Values estimated by a neural network for materials that may not exist.

When amorphous La92Y8 oxide is calculated with ML-r2SCAN with HSE06's shift (remark: a learned potential made the glass; this method failed a lab check), the predicted Tauc gap is 4.88 eV.
When Y4As3 (I-43d) is calculated with ML-r2SCAN, quasi-harmonic to first order, the mean linear thermal expansion at 300 K by r2SCAN is 13.1 10⁻⁶/K.
We ran ML-r2SCAN on orthorhombic Sc$_{5}$Zr$_{3}$ (Cmmm) and found that its predicted band gap is 0.00 eV.
When amorphous As80Al17La3 oxide is calculated with ML-r2SCAN (remark: a learned potential made the glass), the formation energy is -2.10 eV/atom.
We ran ML-r2SCAN on orthorhombic Rh$_{2}$SiV (Cmcm) and found that its plasma frequency is 2.60 eV.
When cubic MgN$_{4}$Zr$_{3}$ (Pm$\bar{3}$m) is calculated with ML-r2SCAN, the shear modulus is 177 GPa.
When interstitial N in Mg2SnSiP4 (I-4) (in the growth that favours it most) is calculated with ML-r2SCAN with HSE06 band edges (remark: further charges may be stable), the formation energy with Fermi level in mid gap is 3.26 eV.
When rhombohedral ZnSnO$_{3}$ (zinc tin trioxide) (R3c) is calculated with ML-r2SCAN+rVV10, averaged at 300 K, the mean hole mass is 3.13 mₑ.
We ran ML-r2SCAN on Y2CuBi2 (C2/m) and found that its predicted band gap is 0.00 eV.
When Na2Sc2NpTe6 (C2/m) is calculated with ML-r2SCAN+rVV10, the hole mass is 0.88 m_e.
We ran ML-r2SCAN on monoclinic BBe$_{2}$N$_{4}$P (P2$_{1}$/c) and found that its predicted band gap is 5.59 eV.
When monoclinic Al$_{15}$As$_{5}$O$_{40}$Sr$_{6}$Ti$_{2}$ (C2/m) is calculated with ML-r2SCAN, the electron effective mass is 13.6 electron masses.
We ran ML-r2SCAN on trigonal AgAsBO$_{7}$Se (P312) and found that its static dielectric constant is 11.5.
When a lithium atom occupying a strontium lattice site in monoclinic As$_{2}$O$_{8}$SrZn$_{2}$ (P2$_{1}$/c) is calculated with ML-DD-RSH-CAM (remark: further charges may be stable), the transition level above valence band (0/-1) is 2.79 eV.
When the cubic HgF$_{2}$(110)/tetragonal AgAlSe$_{2}$(103) interface, coincidence cell 3 is calculated with ML-r2SCAN+rVV10 with HSE06 band edges, the valence offset (film less substrate) is -1.99 eV.
When the AlAs$_{1-x}$Sb$_{x}$ (x = 0.375)–In$_{x}$Al$_{1-x}$As (x = 0.125) heterointerface (substrate: GaAs(001)) is calculated with ML-HSE06 + SOC (remark: this method failed a lab check), the electron barrier from the first layer into the second is 0.08 eV.
We ran ML-r2SCAN+rVV10 on orthorhombic Ag$_{3}$Ba$_{2}$S$_{5}$Te$_{3}$Zr (Pmm2) and found that its predicted band gap is 0.00 eV.
When trigonal Al$_{3}$InLa$_{4}$N$_{8}$ (P3$_{1}$21) is calculated with ML-HSE06, the static dielectric constant is 24.6.
We ran ML-r2SCAN+rVV10 on Cs2AuBr (P4/mmm) and found that its hole mass is 0.69 m_e.
When the (001) surface of KBiMo2O8 (P21/c) is calculated with ML-r2SCAN, the ionization energy is 7.18 eV.
We ran ML-r2SCAN+U on trigonal Ag$_{2}$FeInO$_{4}$ (P$\bar{3}$m1) (remark: without LO-TO splitting) and found that its highest zone-center phonon is 651 cm⁻¹.
We ran ML-r2SCAN+U on the (1 0 2) surface of tetragonal TeO$_{3}$ (tellurium(VI) oxide) (P4/ncc) and found that its surface energy is 1.09 J/m².
When monoclinic BaNpSe$_{4}$Tl$_{2}$ (P2/m) is calculated with ML-HSE06, the predicted band gap is 1.22 eV.
We ran ML-HSE06 on tetragonal GaInMnSe$_{4}$ (I$\bar{4}$) and found that its predicted band gap is 2.39 eV.
We ran ML-r2SCAN on a GaZr/a-ZrO$_{2}$ gate stack (remark: a learned potential made the glass; this method failed a lab check) and found that its effective work function is 3.81 eV.
We ran ML-r2SCAN+rVV10 on HgBiS2Br (C2/m) (remark: without LO-TO splitting) and found that its highest zone-center phonon is 325 cm⁻¹.
When monolayer ZrNCl on Pb(100) is calculated with ML-r2SCAN+rVV10 with HSE06 band edges (remark: this method failed a lab check), the electron barrier is 0.17 eV.
When orthorhombic CdS$_{3}$Ti (Pmma) is calculated with ML-r2SCAN, the hole mass is 0.59 m_e.
We ran ML-r2SCAN+U on monoclinic Fe$_{7}$Li$_{5}$O$_{12}$ (C2) and found that its hole mass is 7.9 m_e.
When the Zn$_{x}$Cd$_{1-x}$Te (x = 0.0625)–Cd$_{x}$Mg$_{1-x}$Te (x = 0.9375) heterointerface (substrate: In$_{0.8125}$Al$_{0.1875}$Sb(001)) is calculated with ML-HSE06 + SOC (remark: this method failed a lab check), the hole barrier from the first layer into the second is 0.04 eV.
When rhombohedral CrO$_{2}$Rb (R3) is calculated with ML-r2SCAN, the shear modulus is 43.5 GPa.
When orthorhombic AuCdRbS$_{2}$ (Pcca) is calculated with ML-r2SCAN, the bulk modulus is 21.0 GPa.